These calculated values have been blurred a little, so none is exact

Crystal, Space group, Case, Method, Remark, Result
ZnS, F-43m, "K migration by the interstitial mechanism, zinc-blende, charge +1", approximate HSE06, "The lowest form's or the saddle's largest moves, in the smaller cell and then in HSE06, add up to over 0.8 Å, so HSE06's value is less sure", migration energy (in all three dimensions) 0.3 eV
Y2O3, Ia-3, "Ge migration by the interstitial mechanism, bixbyite, charge +4", approximate r2SCAN, -, rate-limiting migration barrier (in all three dimensions) 1.79 eV
GeO2, P3121, "migration of interstitial Br, α-quartz, charge -1", approximate HSE06, -, diffusion barrier (along [0 0 1]) 0.39 eV
InGaZnO4, P2/m, "Na migration by the interstitial mechanism, ordered crystalline, charge +1", approximate r2SCAN, -, rate-limiting migration barrier (along [0 1 0]) 0.32 eV
HfSiO4, I41/amd, "Pt migration by the interstitial mechanism, zircon-type, charge 0", approximate r2SCAN, -, diffusion barrier (along [0 0 1]) 1.25 eV
Al, Fm-3m, "Cr on the Al site paired with a Al vacancy, fcc", approximate r2SCAN, "The lowest form has the vacancy as far from the guest as the definition allows, so they may repel, and be kept together only by the definition", migration barrier (in all three dimensions) 1.52 eV
hexagonal La2O3, -, S_int carrying total charge -2, approximate r2SCAN, "In r2SCAN a form with the displaced host atom further from the guest, or the host further rearranged, lies up to 1.2 eV below the lowest compact form; The lowest form's or the saddle's largest moves, in the smaller cell and then in HSE06, add up to over 0.8 Å, so HSE06's value is less sure", migration enthalpy (within the (0 0 1) plane) 1.35 eV
TiO2, P42/mnm, "diffusing He interstitials carrying total charge 0, rutile", approximate r2SCAN, -, migration barrier (along [0 0 1]) 0.09 eV
SnO2, P42/mnm, "Nb migration by the vacancy mechanism, rutile, on Sn's site, paired with a vacancy of Sn, charge -3", approximate r2SCAN, -, migration barrier (along [0 0 1]) 4.02 eV
Si2N2O, Cmc21, "mobile interstitial Li [+1], orthorhombic", approximate HSE06, -, migration barrier (along [0 0 1]) 0.39 eV
HfO2, -, "0 state of He in interstitial configuration, monoclinic", approximate r2SCAN, -, migration barrier (within the (1 0 0) plane) 1.73 eV
CdTe, -, "N interstitial in the 0 charge state, zinc-blende, unpaired electrons: 1", approximate r2SCAN, "The search reached its limit of time before it had tried every likely hop, so a lower path is likelier than usual", activation energy for migration (in all three dimensions) 1.03 eV
silicon, -, mobile interstitial Br in charge state +1, approximate r2SCAN, "The program warned of excitonic_instability at the lowest form or on the highest hop, so an electronic state may not be the lowest; At the highest saddle the closed shell isn't the lowest electronic state; If the spin changes on the way, to 2 unpaired electrons, the barrier in r2SCAN in the smaller cell could be as low as 1.60 eV", kinetic barrier to long-range diffusion (in all three dimensions) 1.52 eV
Sc2O3, Ia-3, "Ni_i, q = +2, bixbyite, unpaired electrons: 2", approximate r2SCAN, -, migration enthalpy (in all three dimensions) 2.24 eV
WSe2, -, "interstitial Co atom [+1], bulk 2H, unpaired electrons: 2", approximate r2SCAN, -, migration barrier (within the (0 0 1) plane) 0.64 eV
BeO, -, "interstitially diffusing In with charge +3, wurtzite", approximate r2SCAN, "In r2SCAN a form with the displaced host atom further from the guest, or the host further rearranged, lies up to 0.2 eV below the lowest compact form", activation energy for migration (within the (0 0 1) plane) 2.1 eV
SiGe, F-43m, "Br migration by the interstitial mechanism, ordered zinc-blende, charge -1", approximate HSE06, -, rate-limiting migration barrier (in all three dimensions) 1.54 eV